Rough figures, taken from calculations and perturbed at random

Sc2O3 in Ia-3, diffusing Mn interstitials in the +2 charge state, bixbyite, unpaired electrons: 5 by approximate r2SCAN => migration energy (in all three dimensions) 1.06 eV
B4 ZnO, Li_Zn-Sn_Zn complex by approximate HSE06 (remark: a level of Li_Zn(0) may be missing; Li_Zn probably holds its hole too weakly here) => binding energy in the neutral charge state 3.62 eV
α-Al2O3, C_Al-V_Al pair by approximate HSE06 (remark: C_Al–v_Al(-5) may not be converged; the host may rearrange around C_Al(-2); v_Al can rearrange into a lower defect) => charge-conserving binding energy for C_Al(-2) + v_Al(-3) → C_Al–v_Al(-5) -1.59 eV
HfO2 in Pca21, O monovacancy directly beside one Sc atom in place of a host Hf atom by approximate HSE06 => pair binding energy at total charge 0 0.74 eV
wurtzite AlN, nearest-neighbor pair of substitutional Si on the Al sublattice and B at an Al site by approximate HSE06 => complex binding energy, B_Al(0) + Si_Al(-1) → B_Al–Si_Al(-1) 1.11 eV
germanium, Mg_int(+2) by approximate r2SCAN => kinetic barrier to long-range diffusion (in all three dimensions) 0.76 eV
zinc-blende GaAs in F-43m, Cu occupying one Ga site in the first coordination shell of Te substituting for As by approximate HSE06 => binding energy of the 0 complex 0.57 eV
silicon, one C atom in place of a host Si atom adjacent to Zn at a site normally held by Si by approximate HSE06 => binding energy (positive if they attract) (between neutral defects) 0.93 eV
rhombohedral LaAlO3, Mg-on-Al substitution immediately neighbouring a single O vacancy by approximate HSE06 => binding energy, neutral complex from neutral partners 3.72 eV
4H-SiC, single C vacancy adjacent to a vacant C site by approximate HSE06 => binding energy (attraction positive) for v_C(0) + v_C(0) → v_C–v_C(0) 1.28 eV
rutile GeO2, aluminum on the germanium site next to aluminum on the germanium site by approximate HSE06 => binding energy (positive if they attract) (Al_Ge(-1) + Al_Ge(0) → Al_Ge–Al_Ge(-1)) -0.11 eV
hexagonal GaN, vacancy of Ga next to interstitial H by approximate HSE06 => charge-conserving binding energy for v_Ga(-1) + H_i(+1) → v_Ga–H_i(0) 3.34 eV
bixbyite Y2O3, N on the O sublattice in the first coordination shell of the Ge-on-Y substitution by approximate HSE06 => complex binding energy, Ge_Y(-1) + N_O(-1) → Ge_Y–N_O(-2) 0.35 eV
zinc-blende AlAs, 0 state of the interstitial Zn atom by approximate HSE06 => migration barrier (in all three dimensions) 0.68 eV
bulk 2H-MoS2, complex of a P atom occupying a S site and the Mo vacancy by approximate HSE06 (remark: P_S–v_Mo(-3) may not be converged; P_S–v_Mo can rearrange into a lower defect) => -2/-3 transition level relative to the CBM (downward) -0.01 eV
β-Si3N4 in P63/m, Al on Si's site next to Al on Si's site by approximate HSE06 => transition level above valence band (0/-1) 0.37 eV
α-quartz SiO2 in P3221, Ge on Si's site next to a vacancy of Si by approximate HSE06 (remark: Ge_Si–v_Si can rearrange into a lower defect) => stabilization energy of the pair in Ge_Si(0) + v_Si(0) → Ge_Si–v_Si(0) 0.63 eV
HfSiO4 in I41/amd, first-neighbour pair formed by N at a site normally held by O and a single N atom replacing O by approximate HSE06 => ε(+1/0) referenced to the valence band edge 2.06 eV
sinoite (Si2N2O), Al on Si's site next to C on N's site by approximate HSE06 => -1/-2 thermodynamic level (from VBM) 3.59 eV
C in Fd-3m, Sn at a site normally held by C paired with an interstitial H atom at nearest-neighbour distance by approximate HSE06 => transition level above valence band (0/-1) 3.6 eV
GaP, +1 state of mobile interstitial Sb, zinc-blende by approximate HSE06 => long-range migration barrier (in all three dimensions) 1.41 eV
zinc-blende CdTe in F-43m, In on Cd's site next to interstitial H by approximate HSE06 => binding energy with pair and constituents neutral 0.84 eV
monoclinic Ga2O3, substitutional N on the O site and the Ca_Ga substitutional defect on neighbouring sites by approximate HSE06 (remark: Ca_Ga–N_O(+1) has rearranged away from the named sites; the host may rearrange around Ca_Ga–N_O(+1)) => location of ε(+3/+1) above the valence band edge 1.07 eV
bixbyite In2O3 in Ia-3, interstitial F by approximate HSE06 (remark: F_i can rearrange into a lower defect) => location of ε(0/-1) above the valence band edge 1.08 eV
BN in F-43m, complex of C at a site normally held by B and H at an interstitial site at nearest-neighbour separation by approximate HSE06 => binding energy (positive if they attract) (C_B(-1) + H_i(-1) → C_B–H_i(-2)) 2.24 eV
rutile TiO2, F on O's site next to Nb on Ti's site by approximate HSE06 (remark: sensitive to the host's soft mode) => transition level for +1/0 relative to the VBM 3.2 eV
HfZrO4 in Pc, 1NN complex of Sr occupying one Hf site with substitutional Ta on the Hf site, an ordered alloy by approximate HSE06 (remark: some electrons of Sr_Hf–Ta_Hf(-5) may be the host's own; Sr_Hf–Ta_Hf(-5) may not be converged) => thermodynamic charge transition level (-3/-5) from the valence band 5.25 eV
crystalline InGaZnO4, with Ga and Zn ordered in rows, substitutional Li on the Zn sublattice paired with Sn replacing an In atom by approximate HSE06 => (+1/0) level measured from the valence band maximum 0.47 eV
B1 MgO, nearest-neighbour pair of a vacancy on the Mg sublattice and N on the O sublattice by approximate HSE06 (remark: N_O–v_Mg can rearrange into a lower defect) => transition level above valence band (-1/-2) 2.28 eV
InGaAs2 in P-4m2, mobile interstitial Ru carrying total charge +2, ordered zinc-blende by approximate HSE06 (remark: At the highest saddle the closed shell isn't the lowest electronic state; If the spin changes on the way, to 2 unpaired electrons, the barrier in r2SCAN could be as low as 0.74 eV; If the spin changes on the way, to 2 unpaired electrons, the barrier in HSE06 could be as low as 0.81 eV) => migration enthalpy (within the (0 0 1) plane) 1.54 eV
alpha-SnO, K on Sn's site next to Y on Sn's site by approximate HSE06 => reaction energy gain for K_Sn(-1) + Y_Sn(+1) → K_Sn–Y_Sn(0) 0.19 eV
fluorite CaF2, vacant F site and La occupying one Ca site on neighbouring sites by approximate HSE06 (remark: the host may rearrange around La_Ca(-1)) => pair binding energy (La_Ca(-1) + v_F(-1) → La_Ca–v_F(-2)) 0.07 eV